| Formula | Symmetry | Method | Remark | Result |
|---|---|---|---|---|
| Ba3Si4As6 | P21/m | ML-HSE06 | - | electronic permittivity 9.0 |
| interface of In0.0625Al0.6875Ga0.25N with Al0.5Ga0.5N, strained to GaN (0001) | - | ML-HSE06 + spin-orbit coupling | this method failed a lab check | electron barrier from the first layer into the second -0.02 eV |
| amorphous Ge–Sb–S (52 at.% Ge, 14 at.% Sb and 34 at.% S) | - | ML-r2SCAN+rVV10 | a learned potential made the glass | Young's modulus 45.3 GPa |
| ThBaAs2 | R-3m, no. 166 | ML-r2SCAN+rVV10 | - | predicted band gap 0.47 eV |
| amorphous Si51C21N19B9 at 2.613 g/cm³ | - | ML-r²SCAN | a learned potential made the glass | static dielectric constant 13.6 |
| Pm-3m NbIr3(100) on a Pnnm FeSe2(101) substrate | - | ML-r2SCAN+rVV10 with HSE06 band edges | this method failed a lab check | electron barrier 1.03 eV |
| amorphous HfYTaOx (Hf:Y:Ta = 68:18:14) | - | ML-r2SCAN+rVV10 | a learned potential made the glass | formation energy -3.67 eV/atom |
| Cd0.0625Mg0.9375Se0.5Te0.5/In0.6875Ga0.3125As0.6875Sb0.3125 on GaSb(001) | - | ML-HSE06 + spin-orbit coupling | this method failed a lab check | hole barrier from the first layer into the second -1.25 eV |
| Pt4Y3Sc2(1 0 1) | P21/c, no. 14 | ML-r²SCAN | - | surface energy 1.27 J/m2 |
| Pbcn W2C(101) on an Imma Zn2SnO4(010) [spinel (110)] substrate | - | ML-r2SCAN+rVV10 with HSE06 band edges | this method failed a lab check | electron barrier 0.09 eV |
| Hf3As(1 3 0) | P42/n, no. 86 | ML-r²SCAN | - | work function 3.58 eV |
| Zn3RhZr4 | P4/mmm, no. 123 | ML-r²SCAN | - | plasma frequency 2.74 eV |